formula, space group, case, theory, remark, result
NaBePO4, "I-4, #82", -, ML-r²SCAN, -, electron effective mass 0.55 m_0
KNi3Ga5SiO12Te, "P2, #3", -, ML-r²SCAN, -, predicted E_gap 1.26 eV
junction between InAlP (In content 68.75%) and AlAsP (P content 12.5%) on In0.875Al0.125P(001), -, -, ML-HSE06 + SOC, this method failed a lab check, band offset VBM(In0.6875Al0.3125P) − VBM(AlAs0.875P0.125) -0.12 eV
Sr5Sn2O9, "P42/mnm, #136", "(211) surface plane, from the bulk band edges", ML-HSE, -, VBM depth below vacuum 5.33 eV
MgGa2SnN4, "P1, #1", (1-12) surface plane, ML-r²SCAN, -, VBM depth below vacuum 5.19 eV
WRh3 in contact with InGaAs2(110), -, -, ML-r2SCAN with HSE06 band edges, this method failed a lab check, electron barrier height -0.05 eV
Sr3SnN, "Cmmm, #65", -, ML-r²SCAN, -, ρ(300 K) 84 uOhm cm
CrSr on top of amorphous hafnium oxide, -, -, ML-r²SCAN, a learned potential made the glass, unrelaxed interfacial separation energy per unit area 2.62 J m-2
La3Ti2N6, "I4/mmm, #139", "neutral vacant nitrogen site (Va_N), N-rich", ML-r²SCAN, -, defect formation enthalpy ΔHf -0.25 eV
DyFeB4, "P2/m, #10", "Fe–Dy exchange defect, charge: 0", ML-r²SCAN, -, formation energy of a pair of neighbouring anti-site defects 5.65 eV
AlTiW2O8, "I4, #79", at 300 K, ML-r2SCAN+U, -, isotopically pure lattice thermal conductivity 10.4 W m⁻¹ K⁻¹
Mo3Sn on amorphous Al2O3, -, -, ML-r²SCAN, a learned potential made the glass, unrelaxed interfacial separation energy per unit area 0.70 J m-2
InGa7Ag8Sn4O24, C2/m, -, ML-r²SCAN, -, static k value 10.1
AgYZnBr6, "R3m, #160", -, ML-r2SCAN+rVV10, -, electron effective mass 0.46 m_0
CaAg2O4, "I41/a, #88", -, ML-r²SCAN, -, ε∞ 7.35
Ti6CoIr5, P2/m, -, ML-r²SCAN, -, heat of formation -0.84 eV per atom